Approximate values from a learned model for known or invented materials (not simulated directly):

BaAg2Ge2 (I4/mmm) by ML-r2SCAN -> electrical resistivity at 300 K 16.8 μΩ·cm